Learned estimates of DFT results for possibly hypothetical materials (not simulated directly)

tetragonal CaHfN2 in I41/amd, native calcium interstitial / ML-r2SCAN with HSE06 band edges (remark: further charges may be stable) / acceptor ionization energy (0/-) 1.57 eV